Output of a DFT surrogate for known or invented materials (not simulated directly)

orthorhombic CaTiO3(010)/rhombohedral RbN3(01-12) heterointerface
functional: ML-r2SCAN+rVV10 with HSE06 band edges
valence offset (film less substrate): -0.24 eV